Task: estimate the ML-r2SCAN+rVV10 with HSE06 band edges result for a cubic Ar(100)/cubic ZnSe(110) junction.
Answer: valence band lineup (film measured from the substrate) -4.95 eV

Task: estimate the ML-r2SCAN+rVV10 with HSE06 band edges result for a rhombohedral TlBiS$_2$(01$\bar{1}$2)/hexagonal BN(0001) junction.
Answer: valence band lineup (film measured from the substrate) 1.70 eV